Estimated by a model fitted to DFT

face-centered cubic Pb(100)/orthorhombic BaBr₂(100) / surrogate r2SCAN+rVV10 (remark: this method failed a lab check: work of separation) / work of separation: 0.3 J/m2